Surrogate-model predictions

- Pt$_2$Si(101) [I4/mmm] on top of Rb$_2$O(111) [Fm$\bar{3}$m]: ML-r2SCAN+rVV10 (remark: this method failed a lab check: work of separation) work per unit area to separate the interface into two free surfaces 0.74 J m-2
- YH$_2$(111) [Fm$\bar{3}$m] on top of ZnS(111)B [F$\bar{4}$3m]: ML-r2SCAN+rVV10 (remark: this method failed a lab check: work of separation) work per unit area to separate the interface into two free surfaces 1.48 J m-2